Calculated results with some random noise added

Q: What does approximate HSE06 give for a complex of one Zr atom in place of a host Ga atom and one Sn atom in place of a host Ga atom at nearest-neighbour separation in β-Ga2O3?
A: The energy lowering upon pairing, Sn_Ga(+1) + Zr_Ga(+1) → Sn_Ga–Zr_Ga(+2) is -0.7 eV.